crystal; symmetry; system; functional; E_f [eV]
Sr2MgSO6; #12; neutral oxygen-site vacancy (V_O), O-rich; ML-HSE; 3.96
CsEuS2; #162; neutral europium-site vacancy (V_Eu), Eu-rich; ML-r²SCAN; 7.41
V3InTe4; #115; neutral indium-site vacancy (v_In), In-rich; ML-r²SCAN; 0.18
Nb12AlSn3; #47; neutral niobium-site vacancy (V_Nb), Nb-rich; ML-r²SCAN; 1.63